Machine-learning estimates, not calculations

{"formula": "P-43m Cu3NbSe4(100) on Pm-3m SrTiO3(100)", "xc": "surrogate r²SCAN+rVV10", "work of separation per unit area [J m⁻²]": 0.99}